Estimated by a model fitted to DFT

F-43m BeS(100)/Pmn21 AgCd2GaS4(100) | ML-r2SCAN+rVV10 | work of separation 1.39 J/m²
Tl(0001)/LiCl(110) (rock salt type) interface | ML-r2SCAN+rVV10 (remark: this method failed a lab check: a work of adhesion's change between two substrates) | work of separation 0.31 J/m²
P63/mmc Hf2S(10-10) on Cmcm FeAl6(001) | ML-r2SCAN+rVV10 | work of separation 2.25 J/m²
P63/mmc Mg(10-11)/Cc BiScO3(010) | ML-r2SCAN+rVV10 (remark: this method failed a lab check: work of separation) | work of separation 2.22 J/m²
P-3m1 Ta2C(0001)/I-42d AgInSe2(103) | ML-r2SCAN+rVV10 (remark: this method failed a lab check: work of separation) | work of separation 2.81 J/m²
C2/c YNbO4(010)/Fddd Ag2SO4(111) | ML-r2SCAN+rVV10 | work of separation 0.63 J/m²
Cmcm Y3Ge4(001) on Pnma LaRhO3(100) | ML-r2SCAN+rVV10 (remark: this method failed a lab check: work of separation) | work of separation 3.23 J/m²
Im-3m Ta(100)/Pm-3n Mo3Si(100) | ML-r2SCAN+rVV10 | work of separation 4.85 J/m²
P-6m2 MoC(10-11)/R-3m CaGa2As2(10-14) | ML-r2SCAN+rVV10 (remark: this method failed a lab check: work of separation) | work of separation 1.79 J/m²
R-3 CaSnO3(10-14)/Cmc21 HfGeTe4(010) | ML-r2SCAN+rVV10 | work of separation 0.34 J/m²
Fm-3m ThSe(100)/Immm V3B4(112) | ML-r2SCAN+rVV10 | work of separation 2.38 J/m²
I41/amd WB(001) on P-3m1 La2O3(01-11) | ML-r2SCAN+rVV10 (remark: this method failed a lab check: work of separation) | work of separation 1.31 J/m²
I4122 CdAs2(100)/F-43m ZnSe(111)A | ML-r2SCAN+rVV10 | work of separation 0.61 J/m²
Fm-3m PtIn2(111)/I4/mmm Th2N2Te(101) | ML-r2SCAN+rVV10 (remark: this method failed a lab check: work of separation) | work of separation 0.98 J/m²
Pm-3n Nb3Sn(100) on I4/m Zr5Te4(100) | ML-r2SCAN+rVV10 | work of separation 2.1 J/m²
P63/mmc AlTi4N3(0001)/P4/mmm PdHg(110) | ML-r2SCAN+rVV10 | work of separation 3.6 J/m²
Fd-3m YNi2(111)/P-6m2 TaN(11-20) | ML-r2SCAN+rVV10 | work of separation 3.78 J/m²
I4/mmm In(001)/F-43m GaN(110) | ML-r2SCAN+rVV10 (remark: this method failed a lab check: work of separation) | work of separation 1.35 J/m²
Pm-3m HoTl(100)/Fm-3m Mg2Si(110) | ML-r2SCAN+rVV10 (remark: this method failed a lab check: work of separation) | work of separation 1.91 J/m²
Pmmn RuB2(100)/P63/mcm Zr5Al3C(10-11) | ML-r2SCAN+rVV10 | work of separation 4.19 J/m²
P3112 V6C5(0001)/Fm-3m ScS(100) | ML-r2SCAN+rVV10 | work of separation 2.03 J/m²
Pt(111) on YAlO3(001) (orthorhombic perovskite structure) | ML-r2SCAN+rVV10 (remark: this method failed a lab check: a work of adhesion's change between two substrates) | work of separation 1.47 J/m²
Im-3m V(111)/Cmcm CaAg(111) | ML-r2SCAN+rVV10 | work of separation 2.2 J/m²
P4/mmm FeNi(101)/R-3m KLaS2(10-14) | ML-r2SCAN+rVV10 (remark: this method failed a lab check: work of separation) | work of separation 1.27 J/m²
P63/mcm Sc5Si3(10-10)/F-43m AlAs(110) | ML-r2SCAN+rVV10 (remark: this method failed a lab check: work of separation) | work of separation 2.09 J/m²
P213 OsSi(100) on P63/mmc CaIn2P2(0001) | ML-r2SCAN+rVV10 | work of separation 2.63 J/m²
Al(001)/Ti-ended Ti5Si3(10−11) (Mn5Si3 type) interface | ML-r2SCAN+rVV10 (remark: this method has passed no lab check, and failed one on pairs that react) | work of separation 3.05 J/m²
P-3m1 SrMg2Sb2(10-11) on Cmce BaSiN2(010) | ML-r2SCAN+rVV10 | work of separation 0.63 J/m²
Fd-3m ZrW2(110)/Fd-3m LaNi2(100) | ML-r2SCAN+rVV10 | work of separation 3.99 J/m²
Fm-3m CaS(100)/R-3m AgScO2(01-12) | ML-r2SCAN+rVV10 | work of separation 0.69 J/m²
P63/mmc Zn(10-10)/Immm Ti3B4(001) | ML-r2SCAN+rVV10 | work of separation 2.82 J/m²
Cmcm ZrSi2(021) on Fm-3m LaMg3(110) | ML-r2SCAN+rVV10 | work of separation 2.51 J/m²